| formula | space group | system | functional | remark | (1+/0) charge transition level above the VBM [eV] |
|---|---|---|---|---|---|
| Tm2Ti2O7 | C2/m, monoclinic | Zr-on-Tm substitution | ML-r2SCAN with HSE06 band edges | further charges may be stable; 4f levels left out | 4.48 |
| Y3AlS6 | Cmc21, orthorhombic | S vacancy | ML-r2SCAN with HSE06 band edges | further charges may be stable | 2.88 |